Crystal  Functional  Remark  Result
P-4m2 InGaAs2(100) [zincblende (110)]/P-1 Te3SeO8(001) interface  ML-r2SCAN+rVV10 with HSE06 band edges  -  VBM of the film relative to the substrate 2.5 eV
GaN–a-Ti0.9Be0.1O1.38N0.35 interface  ML-r2SCAN with hybrid band edges  a learned potential made the glass; this method failed a lab check  CBM of the insulator relative to the semiconductor 0.2 eV
Hf3Lu on amorphous Al2O3 with 4.5 O/nm² between them  ML-r2SCAN meta-GGA  a learned potential made the glass  work of separation W_sep without relaxation 3.2 J/m2
1L-PtSe2 supported on Ni(111)  ML-r2SCAN+rVV10 with HSE06 band edges  this method failed a lab check  Schottky barrier Φn 1.1 eV